Machine-learning estimates for possibly hypothetical materials (not first-principles results):

[ML-r2SCAN+rVV10] InSb(111)A/MoSe2(0001) stack (remark: this method failed a lab check): ideal work of separation (W_sep) = 0.32 J m-2
[ML-r2SCAN+rVV10] ZrB12(111)/Ca2Nb2O7(110) stack (remark: this method failed a lab check): ideal work of separation (W_sep) = 1.19 J m-2